Machine-learning estimates, not calculations

a tetragonal W₂B(001)/hexagonal Ni₃N(0001) junction was studied in ML-predicted r²SCAN+rVV10, where its separation work equals 5.59 J/m2. Within ML-predicted r²SCAN+rVV10, a CsCl-type SmRh(111)/fcc Ni(111) junction is found to have a separation work of 3.35 J/m2.